These calculated values have been blurred a little, so none is exact

crystal; space group; case; method; result
θ-aluminum oxide; No. 12; nearest-neighbor Hf_Al–Si_Al pair; approximate HSE06; charge-state transition level (2+/0) referenced to the VBM 4.53 eV
hafnia (HfO₂); No. 29; nearest-neighbor Al_Hf–v_O pair; approximate HSE06; charge-state transition level (+/0) referenced to the VBM 3.92 eV
ordered Hf₀.₅Zr₀.₅O₂; No. 7; nearest-neighbor Mg_Hf–Ti_Hf pair, alloy in an ordered configuration; approximate HSE06; charge-state transition level (0/2−) referenced to the VBM 1 eV